Estimated by a model fitted to DFT

[ML-HSE06] anatase TiO2, nearest-neighbor pair of a Ga atom occupying a Ti site and Ag substituting for Ti: energy released by the reaction Ag_Ti(0) + Ga_Ti(-1) → Ag_Ti–Ga_Ti(-1) = 0.37 eV
[surrogate HSE06] HfO2, Be_Hf with a neighbouring V_Hf carrying total charge -6, monoclinic: migration barrier = 1.95 eV
[estimated HSE06] diamond cubic Si, Pd at a Si site next to a Cl atom at an interstitial site: binding energy, neutral complex from neutral partners = 1.47 eV
[surrogate HSE06] zincite (ZnO), nearest-neighbour configuration of the In_Zn substitutional defect and a single Ni interstitial: complex binding energy with E_F at mid-gap = -0.59 eV
[estimated HSE06] tetragonal rutile SnO2, 1NN complex of a single W atom replacing Sn with the F-on-O substitution: complex binding energy, F_O(+1) + W_Sn(+2) → F_O–W_Sn(+3) = -0.74 eV
[ML-estimated HSE06] wurtzite AlN (P63mc), one K atom in an interstitial position directly beside the Mg_Al substitutional defect: binding energy (positive if they attract) (between neutral defects) = 5.72 eV
[ML-estimated r2SCAN] Al2O3, substitutional Ta on the Al sublattice diffusing with a Al vacancy carrying total charge -1, θ-phase: rate-limiting migration barrier = 2.79 eV
[estimated HSE06] zinc-blende InP (F-43m), substitutional N on the P sublattice paired with Ta in place of one In atom: pair binding energy (N_P(0) + Ta_In(+2) → N_P–Ta_In(+2)) = -0.11 eV
[ML-estimated HSE06] hexagonal La2O3 (P-3m1), F atom at an interstitial site beside Sn substituting for La (remark: shallow levels aren't counted): position of the +1/0 level above the VBM = 0.8 eV
[ML-HSE06] zinc-blende GaAs (F-43m), I on the As sublattice immediately neighbouring the Sn_Ga substitutional defect: binding energy with the Fermi level at the conduction band's bottom = 0.23 eV
[surrogate HSE06] bulk 2H-MoS2, substitutional In on the Mo site with a single C interstitial as its nearest neighbour (remark: shallow levels aren't counted): ε(0/-1) referenced to the valence band edge = 0.9 eV
[estimated HSE06] wurtzite GaN, extra C atom between lattice sites paired with an interstitial C atom at nearest-neighbour distance: equilibrium binding energy at the valence band's top = -0.22 eV
[ML-HSE06] ZrSiO4 (I41/amd), extra, interstitial Mn atom beside Ti on the Zr site: pair binding energy at total charge -2 = 0.5 eV
[surrogate HSE06] α-quartz SiO2, Na interstitial beside Nb in place of one Si atom: binding energy (attraction positive) for Nb_Si(-1) + Na_i(+1) → Nb_Si–Na_i(0) = 1.67 eV
[estimated HSE06] m-ZrO2, Ti_Zr substitution paired with an iron atom at an interstitial site (remark: shallow levels aren't counted): position of the +1/0 level above the VBM = 3.3 eV
[surrogate HSE06] zinc-blende SiGe, Ag on Si's site next to interstitial F, an ordered alloy (remark: shallow levels aren't counted): -1/-2 level, VBM-referenced = 0.75 eV
[ML-HSE06] cuprite (Cu2O), In_Cu-V_O complex (remark: shallow levels aren't counted): +1/0 thermodynamic level (from VBM) = 1.18 eV
[ML-HSE06] cubic BAs (F-43m), Nb atom occupying a B site paired with substitutional Ta on the B sublattice: binding energy (positive if they attract) (Nb_B(0) + Ta_B(+1) → Nb_B–Ta_B(+1)) = 0.47 eV
[estimated HSE06] bulk hexagonal BN, complex of an extra H atom between lattice sites and substitutional F on the N site at nearest-neighbour separation: binding energy with the Fermi level at mid-gap = 3.93 eV
[ML-HSE06] bixbyite In2O3 (Ia-3), Cl_O-V_In complex: binding energy, neutral complex from neutral partners = 2.25 eV
[ML-estimated HSE06] antiferrodistortive SrTiO3, Se_O-Zn_Ti pair (remark: shallow levels aren't counted): +4/+2 level relative to the VBM = 0.96 eV
[surrogate r2SCAN] CdTe (F-43m), interstitial carbon diffusion, zinc-blende, charge +2: migration barrier = 0.81 eV
[ML-DFT-HSE06] 3C-SiC (F-43m), Ge on Si's site next to vanadium (V, which isn't a vacancy) on C's site (remark: shallow levels aren't counted): transition level above valence band (+2/+1) = 0.27 eV
[ML-predicted HSE06] hafnon, HfSiO4, silicon replacing a hafnium atom next to an extra, interstitial copper atom (remark: shallow levels aren't counted): transition level above valence band (0/-1) = 4.63 eV